Within ML-r2SCAN+rVV10 with HSE06 band edges, ML platinum diselenide/CuZn(110) (remark: this method failed a lab check) is found to have an n-type barrier height of 0.89 eV.
Within ML-r2SCAN+rVV10 with HSE06 band edges, ML WSSe (S side down)/Ti3C2Cl2 (remark: this method failed a lab check) is found to have an n-type barrier height of 0.62 eV.
Within ML-r2SCAN+rVV10 with HSE06 band edges, ML bismuth oxychloride/copper(111) (remark: this method failed a lab check) is found to have an n-type barrier height of -0.25 eV.
ML gallium telluride/cobalt disilicide (111) was studied in ML-r2SCAN+rVV10 with HSE06 band edges (remark: this method failed a lab check), where its n-type barrier height equals 1.27 eV.
Within ML-r2SCAN+rVV10 with HSE06 band edges, monolayer InSe on Rh(110) (remark: this method failed a lab check) is found to have an n-type barrier height of 0.70 eV.
ML tungsten disulfide/niobium(100) was studied in ML-r2SCAN+rVV10 with HSE06 band edges (remark: this method failed a lab check), where its n-type barrier height equals 0.69 eV.
Within ML-r2SCAN+rVV10 with HSE06 band edges, ML molybdenum diselenide/nickel disilicide (110) (remark: this method failed a lab check) is found to have an n-type barrier height of 0.99 eV.
Within ML-r2SCAN+rVV10 with HSE06 band edges, ML tungsten diselenide/indium(101) (remark: this method failed a lab check) is found to have an n-type barrier height of 0.52 eV.
ML gallium telluride/hafnium ditelluride was studied in ML-r2SCAN+rVV10 with HSE06 band edges (remark: this method failed a lab check), where its n-type barrier height equals 1.28 eV.
Within ML-r2SCAN+rVV10 with HSE06 band edges, ML hafnium disulfide/iridium oxide (110) (remark: this method failed a lab check) is found to have an n-type barrier height of 0.98 eV.
ML bismuth oxyiodide/gold(111) was studied in ML-r2SCAN+rVV10 with HSE06 band edges (remark: this method failed a lab check), where its n-type barrier height equals -0.23 eV.
Within ML-r2SCAN+rVV10 with HSE06 band edges, ML germanium monosulfide/indium(001) (remark: this method failed a lab check) is found to have an n-type barrier height of 0.85 eV.
ML tin disulfide/Pt3Sn(111) was studied in ML-r2SCAN+rVV10 with HSE06 band edges (remark: this method failed a lab check), where its n-type barrier height equals 0.20 eV.
Within ML-r2SCAN+rVV10 with HSE06 band edges, ML lead iodide/PtTe (remark: this method failed a lab check) is found to have an n-type barrier height of 0.56 eV.
Within ML-r2SCAN+rVV10 with HSE06 band edges, ML palladium disulfide/tungsten(110) (remark: this method failed a lab check) is found to have an n-type barrier height of 1.11 eV.
Within ML-r2SCAN+rVV10 with HSE06 band edges, ML titanium trisulfide/ruthenium(10-10) (remark: this method failed a lab check) is found to have an n-type barrier height of 0.05 eV.
Within ML-r2SCAN+rVV10 with HSE06 band edges, monolayer α-In2Se3 (octahedral In down) on PtTe2 (remark: this method failed a lab check) is found to have an n-type barrier height of -0.41 eV.
ML tin monoxide/graphite was studied in ML-r2SCAN+rVV10 with HSE06 band edges (remark: this method failed a lab check), where its n-type barrier height equals 2.38 eV.
monolayer GaS on VN(100) was studied in ML-r2SCAN+rVV10 with HSE06 band edges (remark: this method failed a lab check), where its n-type barrier height equals 0.40 eV.
ML titanium trisulfide/nickel ditelluride was studied in ML-r2SCAN+rVV10 with HSE06 band edges (remark: this method failed a lab check), where its n-type barrier height equals 0.31 eV.
monolayer ZrS2 on Tl(0001) was studied in ML-r2SCAN+rVV10 with HSE06 band edges (remark: this method failed a lab check), where its n-type barrier height equals 0.28 eV.
ML MoSSe (S side down)/cadmium(10-10) was studied in ML-r2SCAN+rVV10 with HSE06 band edges (remark: this method failed a lab check), where its n-type barrier height equals 0.27 eV.
Within ML-r2SCAN+rVV10 with HSE06 band edges, ML tin disulfide/PdBi2 (remark: this method failed a lab check) is found to have an n-type barrier height of 0.17 eV.
ML MoSSe (Se side down)/thallium(10-10) was studied in ML-r2SCAN+rVV10 with HSE06 band edges (remark: this method failed a lab check), where its n-type barrier height equals 0.49 eV.
Within ML-r2SCAN+rVV10 with HSE06 band edges, ML hafnium diselenide/nickel monoaluminide (110) (remark: this method failed a lab check) is found to have an n-type barrier height of 0.24 eV.
ML MoSSe (S side down)/aluminum(100) was studied in ML-r2SCAN+rVV10 with HSE06 band edges (remark: this method failed a lab check), where its n-type barrier height equals 0.39 eV.
monolayer MoSSe (S side down) on Ir(110) was studied in ML-r2SCAN+rVV10 with HSE06 band edges (remark: this method failed a lab check), where its n-type barrier height equals 0.74 eV.
monolayer phosphorene on Co(10-10) was studied in ML-r2SCAN+rVV10 with HSE06 band edges (remark: this method failed a lab check), where its n-type barrier height equals 0.61 eV.
ML gallium telluride/tantalum diselenide was studied in ML-r2SCAN+rVV10 with HSE06 band edges (remark: this method failed a lab check), where its n-type barrier height equals 1.66 eV.
ML WSi2N4/CuZn(110) was studied in ML-r2SCAN+rVV10 with HSE06 band edges (remark: this method failed a lab check), where its n-type barrier height equals 1.49 eV.
Within ML-r2SCAN+rVV10 with HSE06 band edges, ML platinum disulfide/Ti3C2Cl2 (remark: this method failed a lab check) is found to have an n-type barrier height of 0.45 eV.
monolayer GaS on Ta2Se was studied in ML-r2SCAN+rVV10 with HSE06 band edges (remark: this method failed a lab check), where its n-type barrier height equals 0.37 eV.